Surrogate-model predictions

| Compound | Method | Remark | Work of separation [J/m²] |
|---|---|---|---|
| hexagonal Ru(10-11) grown on tetragonal CuInS2(103) | ML-r2SCAN+rVV10 | this method failed a lab check: work of separation | 3.1 |
| tetragonal W2B(101) grown on fcc Al(111) | ML-r2SCAN+rVV10 | - | 3.9 |
| Im-3m V(110) on R-3c RhF3(10-14) | ML-r2SCAN+rVV10 | this method failed a lab check: work of separation | 5.7 |
| Fm-3m Ni(111) on Fm-3m NbN(100) | ML-r2SCAN+rVV10 | - | 3 |
| W(110)/SnO2(100) (rutile type) interface | ML-r2SCAN+rVV10 | this method failed a lab check: a work of adhesion's change between two substrates | 3.4 |
| bcc V(100) grown on hexagonal WC(11-20) | ML-r2SCAN+rVV10 | - | 5.5 |
| orthorhombic Pd2B(010) grown on cubic InSb(100) | ML-r2SCAN+rVV10 | this method failed a lab check: work of separation | 1.7 |
| P42/mnm MoO2(101) on R-3m RbTbS2(10-14) | ML-r2SCAN+rVV10 | this method failed a lab check: work of separation | 1 |
| P-1 HfZrO4(001) [baddeleyite (001)] on I-43d Sc4C3(100) | ML-r2SCAN+rVV10 | - | 2.3 |
| tetragonal Mo3B2(201) grown on hexagonal AlB2(10-11) | ML-r2SCAN+rVV10 | - | 4.1 |
| tetragonal YB4(100) grown on trigonal CaZn2As2(0001) | ML-r2SCAN+rVV10 | this method failed a lab check: work of separation | 1.8 |
| cubic GaP(100) grown on rhombohedral CdCN2(01-12) | ML-r2SCAN+rVV10 | - | 0.8 |
| P42/mnm MoO2(101) on Cm ScAl3N4(010) [wurtzite (11-20)] | ML-r2SCAN+rVV10 | this method failed a lab check: work of separation | 3.1 |
| TiAl(101)/Mo-terminated SrMoO3(001) (cubic perovskite type) interface | ML-r2SCAN+rVV10 | this method has passed no lab check, and failed one on pairs that react | 3.1 |
| body-centered tetragonal In(101) grown on tetragonal MnO2(101) | ML-r2SCAN+rVV10 | this method failed a lab check: work of separation | 1.6 |
| Im-3m Nb(100) on R-3c IrF3(10-11) | ML-r2SCAN+rVV10 | this method failed a lab check: work of separation | 4.6 |
| Pm-3m YMg(111) on Fm-3m LiBr(100) | ML-r2SCAN+rVV10 | this method failed a lab check: work of separation | 0.5 |
| L12 CuAu3(110) grown on C40 NbGe2(10-10) | ML-r2SCAN+rVV10 | - | 2.7 |
| hexagonal Pd2Ge(10-10) grown on chalcopyrite MgGeP2(110) | ML-r2SCAN+rVV10 | this method failed a lab check: work of separation | 1.9 |
| Fm-3m TaN(100) on P4/mmm TaRu(110) | ML-r2SCAN+rVV10 | - | 3.7 |
| tetragonal VNi3(101) grown on antifluorite Li2O(111) | ML-r2SCAN+rVV10 | this method failed a lab check: work of separation | 1.6 |
| cubic LaPb3(100) grown on body-centered tetragonal In(001) | ML-r2SCAN+rVV10 | - | 1.2 |
| cubic LaMg(100) grown on hexagonal Zn(0001) | ML-r2SCAN+rVV10 | - | 2.2 |
| hexagonal SrPd5(11-21) grown on 413 MAX phase AlTi4N3(0001) | ML-r2SCAN+rVV10 | - | 4.4 |